Calculated results with some random noise added

approximate r2SCAN predicts that vacancy-mediated B diffusion in In2O3 [Ia-3] (bixbyite, on In's site, paired with a vacancy of In, charge -3) has a rate-limiting migration barrier (in all three dimensions) of 2.39 eV.
approximate HSE06 gives the 0 state of Ar(i) in SrTiO3 [I4/mcm] (tetragonal) a migration enthalpy (within the (1 -1 0) plane) of 1.1 eV.
approximate r2SCAN predicts that the In interstitial, q = +1 in BAs (zinc-blende) (remark: In r2SCAN another form that isn't compact lies up to 0.4 eV below the one that the barrier counts from) has a rate-limiting migration barrier (at least along [1 0 0]) of 2.57 eV.
approximate r2SCAN predicts that S on O moving with a neighbouring V_O in the 0 charge state in HfO2 (polar orthorhombic) (remark: At the highest saddle the closed shell isn't the lowest electronic state) has a diffusion barrier (along [1 0 0]) of 3.09 eV.
approximate r2SCAN predicts that arsenic migration by the interstitial mechanism in MgO [Fm-3m] (rock-salt, charge +3) has a migration enthalpy (in all three dimensions) of 1.74 eV.
approximate HSE06 predicts that interstitial C with charge +4 in ZrO2 (monoclinic) has a migration enthalpy (along [0 0 1]) of 1.25 eV.
approximate HSE06 gives Br migration by the interstitial mechanism in Al2O3 [C2/m] (θ-phase, charge +1) a hopping barrier for long-range diffusion (along [0 1 0]) of 0.27 eV.
approximate r2SCAN predicts that F on interstitial sites [-1] in Si2N2O [Cmc21] (orthorhombic) has a diffusion barrier (along [0 0 1]) of 1.35 eV.
approximate HSE06 gives interstitial Mn in the +1 charge state in SiC [P63mc] (4H) (remark: The lowest form's or the saddle's largest moves, in the smaller cell and then in HSE06, add up to over 0.8 Å, so HSE06's value is less sure; At the highest saddle the closed shell isn't the lowest electronic state; If the spin changes on the way, to 2 unpaired electrons, the barrier in r2SCAN in the smaller cell could be as low as 3.01 eV; If the spin changes on the way, to 4 unpaired electrons, the barrier in r2SCAN could be as low as 2.41 eV; If the spin changes on the way, to 4 unpaired electrons, the barrier in HSE06 could be as low as 2.28 eV) a kinetic barrier to long-range diffusion (within the (0 0 1) plane) of 3.65 eV.
approximate HSE06 predicts that the Br interstitial with charge -1 in GaN (wurtzite) has a rate-limiting migration barrier (in all three dimensions) of 1.53 eV.
approximate r2SCAN gives Sc on the Ga site paired with a Ga vacancy in the -3 charge state in zinc-blende GaAs a diffusion barrier (in all three dimensions) of 1.9 eV.
approximate HSE06 gives Ca interstitial in charge state +2 in rutile GeO2 a kinetic barrier to long-range diffusion (along [0 0 1]) of 0 eV.
approximate HSE06 predicts that mobile interstitial C in the -2 charge state in BeO (wurtzite) has a migration barrier (in all three dimensions) of 1.89 eV.
approximate r2SCAN gives migration of interstitial Br in SnO [P4/nmm] (tetragonal, charge -1) (remark: The lowest form's or the saddle's largest moves, in the smaller cell and then in HSE06, add up to over 0.8 Å, so HSE06's value is less sure) a long-range migration barrier (within the (0 0 1) plane) of 0.02 eV.
approximate r2SCAN gives the -3 state of vacancy-mediated Y_Sc (V_Sc partner) in Sc2O3 (bixbyite) a migration energy (along [1 1 -1]) of 3.26 eV.
approximate r2SCAN gives Ga_Ti bound to a nearest-neighbour Ti vacancy in rock-salt TiC (remark: The search reached its limit of time before it had tried every likely hop, so a lower path is likelier than usual; In r2SCAN the search met a form with two or more host atoms on other elements' sites, 3.9 eV under the path's top; The C atoms round a vacancy of Ti can bond to each other in many ways, of which a search meets only some) a kinetic barrier to long-range diffusion (in all three dimensions) of 7.19 eV.
approximate r2SCAN predicts that C_int^0 in WS2 [P63/mmc] (bulk 2H) has a migration energy (within the (0 0 1) plane) of 2.88 eV.
approximate r2SCAN gives Ag_Mo bound to a nearest-neighbour Mo vacancy in Mo [Im-3m] (bcc) a migration barrier (in all three dimensions) of 1.96 eV.
approximate r2SCAN predicts that Co substituting Ta and migrating via a Ta vacancy in Ta [Im-3m] (bcc) has a migration energy (in all three dimensions) of 1.62 eV.
approximate HSE06 gives Br_int(+1) in anatase TiO2 an activation energy for migration (in all three dimensions) of 1.57 eV.
approximate r2SCAN gives the Si_Ru-V_Ru pair in hcp Ru a migration barrier (in all three dimensions) of 2.1 eV.
approximate r2SCAN gives interstitial Ga atoms carrying total charge +1 in hafnon, HfSiO4 a migration barrier (along [0 0 1]) of 0.57 eV.
approximate r2SCAN gives the +2 state of Mg interstitial in SnO2 (rutile) a kinetic barrier to long-range diffusion (along [0 0 1]) of 0.06 eV.
approximate r2SCAN predicts that the 0 state of the Sn_Si-V_Si pair in Si (diamond-cubic) (remark: In r2SCAN, at the lowest form, the triplet lies only +0.04 eV from the closed shell before it relaxes, and it has a path only in the smaller cell) has a hopping barrier for long-range diffusion (in all three dimensions) of 1.67 eV.
approximate r2SCAN gives Re hopping via vacancies in Rh [Fm-3m] (fcc, on Rh's site, paired with a vacancy of Rh) a migration barrier (in all three dimensions) of 3.02 eV.
approximate r2SCAN gives Fe(i) in the 0 charge state in MoS2 (bulk 2H, unpaired electrons: 2) (remark: By the program's test, r2SCAN's top is a crossing of two electronic states, and not a smooth saddle; In r2SCAN, at the highest saddle, 1.0 electrons are in levels that lie above the host's conduction edge or under 0.15 eV below it, so they may be the host's, and the defect may not hold this charge there) a migration barrier (within the (0 0 1) plane) of 0.84 eV.